Properties predicted by machine learning for materials that may not exist (not simulated directly).

Calculations on AgCaF3 (P-1) with ML-r2SCAN meta-GGA yield a zero point energy of 38 meV/atom.

Calculations on Ca3In2As4 (Pnnm) with ML-r2SCAN+rVV10 yield a zero point energy of 27 meV/atom.

Calculations on Fe2MnLa (I4mm) with ML-r2SCAN meta-GGA yield a zero point energy of 27 meV/atom.

Calculations on Cu3PTe4 (Pmn21) with ML-r2SCAN meta-GGA yield a zero point energy of 26 meV/atom.

Calculations on C4H6PtO6 (P21/c) with ML-r2SCAN+U+rVV10 yield a zero point energy of 190 meV/atom.

With ML-r2SCAN meta-GGA, we obtain for Cs2B12F12 (R-3) a zero point energy of 102 meV/atom.

Calculations on NaCu2ICl2 (P21/m) with ML-r2SCAN+rVV10 yield a zero point energy of 24 meV/atom.

Calculations on Ca4AsPd4N (Cm) with ML-r2SCAN meta-GGA yield a zero point energy of 32 meV/atom.

With ML-r2SCAN+rVV10, we obtain for Mg2Cd2TeS3 (C2) a zero point energy of 35 meV/atom.

Calculations on Mg2TiIn4SiAs8 (I-42m) with ML-r2SCAN meta-GGA yield a zero point energy of 33 meV/atom.

Calculations on Sr6CoIr2O12 (C2/m) with ML-r2SCAN+U yield a zero point energy of 52 meV/atom.

Calculations on AlCd2GaGe2F2 (P4/nmm) with ML-r2SCAN meta-GGA yield a zero point energy of 31 meV/atom.

With ML-r2SCAN meta-GGA, we obtain for TlSbF6 (R-3) a zero point energy of 49 meV/atom.

With ML-r2SCAN meta-GGA, we obtain for AgMn2InO4 (I-42m) a zero point energy of 52 meV/atom.

With ML-r2SCAN+rVV10, we obtain for ThTe2I2 (C2/m) a zero point energy of 16 meV/atom.

With ML-r2SCAN meta-GGA, we obtain for Hf8ZrTiIr5Os5 (I4/mmm) a zero point energy of 26 meV/atom.

With ML-r2SCAN meta-GGA, we obtain for Gd4SiO8 (Pnma) a zero point energy of 66 meV/atom.

With ML-r2SCAN+U, we obtain for Ba2NiRhO6 (I4/m) a zero point energy of 54 meV/atom.

Calculations on double perovskite Ca2LaNbO6 with ML-r2SCAN+U yield a zero point energy of 57 meV/atom.

With ML-r2SCAN+U, we obtain for ScCu3Co4O12 (Im-3) a zero point energy of 80 meV/atom.

With ML-r2SCAN meta-GGA, we obtain for SmAsO4 (C2) a zero point energy of 71 meV/atom.

With ML-r2SCAN meta-GGA, we obtain for HfSn (Pnma) a zero point energy of 23 meV/atom.

With ML-r2SCAN+U, we obtain for CuGaMo2O8 (C2/c) a zero point energy of 70 meV/atom.

Calculations on Ba2SrO3 (Fddd) with ML-r2SCAN meta-GGA yield a zero point energy of 33 meV/atom.